Surrogate-model predictions

Formula  Theory  Remark  Separation work [J/m^2]
Cr3C(011) [Pnma]/strontium oxide (100) [Fm-3m]  ML-predicted r2SCAN+rVV10  this method failed a lab check: work of separation  1.51
Ir3Si(101) [I4/mcm]/MgPd(110) [Pm-3m]  ML-predicted r2SCAN+rVV10  -  3.56
yttrium hexaboride (111) [Pm-3m]/Ba3P2O8(0001) [R-3m]  ML-predicted r2SCAN+rVV10  this method failed a lab check: work of separation  0.62
Nb3Si2(110) [P4/mbm]/scandium monogermanide (010) [Cmcm]  ML-predicted r2SCAN+rVV10  -  2.74